Approximate values: calculated results with some random noise added.

For N migration by the interstitial mechanism in SiC (P63mc, 4H, charge 0, unpaired electrons: 1), the migration energy in the (0 0 1) plane expected from approximate HSE06 is about 2.6 eV.
Method: approximate r2SCAN; property: E_mig along [0 1 0]; structure: migration of the argon interstitial in β-gallium oxide (C2/m, No. 12, neutral charge state); value: 0.4 eV.
When migration of the sulfur interstitial in orthorhombic yttrium fluoride (Pnma, No. 62, 2+ charge state) is treated with approximate HSE06, the E_mig along [0 1 0] is about 1.07 eV.
We report the approximate r2SCAN migration energy in the (0 0 1) plane for migration of the molybdenum interstitial in wurtzite gallium nitride (P6_3mc, No. 186, 2+ charge state, unpaired electrons: 2) as about 1.30 eV.
Question: For migration of the platinum interstitial in α-quartz germanium dioxide (P3_121, No. 152, neutral charge state), what is the E_mig along [0 0 1] in approximate r2SCAN? Answer: 0.44 eV.
The E_mig along [0 0 1] obtained with approximate r2SCAN for Al migration by the vacancy mechanism in ZrO2 (P21/c, monoclinic, on Zr's site, paired with a vacancy of Zr, charge -5) (remark: The guest and the vacancy have formal charges of one sign, so they may repel, and be kept together only by the definition) is about 2.01 eV.
With exchange and correlation described by approximate r2SCAN, the migration barrier for 3D percolation for C migration by the interstitial mechanism in Au (Fm-3m, fcc) is about 0.87 eV.
At the approximate r2SCAN level, the migration energy in the (0 0 1) plane for migration of the fluorine interstitial in wurtzite beryllium oxide (P6_3mc, No. 186, 1- charge state) is about 1.1 eV.
Density functional theory with approximate r2SCAN puts the migration energy in the (1 0 0) plane for migration of the iron interstitial in monoclinic zirconia (P2_1/c, No. 14, neutral charge state, unpaired electrons: 2) at 2.45 eV.
For a system consisting of migration of the fluorine interstitial in θ-alumina (C2/m, No. 12, 1- charge state), the approximate HSE06 E_mig along [0 1 0] is 0.44 eV.
Approximate HSE06 predicts the migration barrier for 3D percolation for migration of the chromium interstitial in rock salt magnesium oxide (Fm-3m, No. 225, 3+ charge state, unpaired electrons: 3) (remark: 1 of the search's elastic bands or relaxations gave no result, which could hide a lower path; In r2SCAN a form with the displaced host atom further from the guest, or the host further rearranged, lies up to 0.8 eV below the lowest compact form) to be 1.63 eV.
For reference, the approximate r2SCAN migration barrier for 3D percolation for migration of the fluorine interstitial in ordered zinc blende SiGe (F-43m, No. 216, 1+ charge state) (remark: At the lowest form or the saddle a carrier is only weakly bound, and spreads over much of the supercell) is 0.66 eV.
Here the migration barrier for 3D percolation for niobium-vacancy-assisted migration of niobium-site tungsten in bcc niobium (Im-3m, No. 229) is given by approximate r2SCAN as 1.77 eV.
The approximate r2SCAN prediction for the E_mig along [0 0 1] of migration of the molybdenum interstitial in corundum alumina (R-3c, No. 167, 3+ charge state, unpaired electrons: 3) (remark: 1 of the search's elastic bands or relaxations gave no result, which could hide a lower path) is 3.65 eV.
Method: approximate HSE06; property: migration barrier for 3D percolation; structure: migration of the cobalt interstitial in bixbyite indium oxide (Ia-3, No. 206, 3+ charge state) (remark: At the highest saddle the closed shell isn't the lowest electronic state; If the spin changes on the way, to 2 unpaired electrons, the barrier in r2SCAN in the smaller cell could be as low as 1.27 eV; If the spin changes on the way, to 4 unpaired electrons, the barrier in r2SCAN could be as low as 1.04 eV; If the spin changes on the way, to 4 unpaired electrons, the barrier in HSE06 could be as low as 0.83 eV); value: 2.0 eV.
We consider zirconium-vacancy-assisted migration of zirconium-site titanium in monoclinic zirconia (P2_1/c, No. 14, 4- charge state), for which the approximate r2SCAN E_mig along [0 0 1] is about 2.59 eV.
